Output of a DFT surrogate for possibly hypothetical materials (not simulated directly):

the Bi2TeO6 (010) [Cmce]/AgCuS (010) [Cmcm] heterojunction was studied in ML-r2SCAN+rVV10 with HSE06 band edges, where its VBM of Bi2TeO6 relative to AgCuS equals -2.23 eV.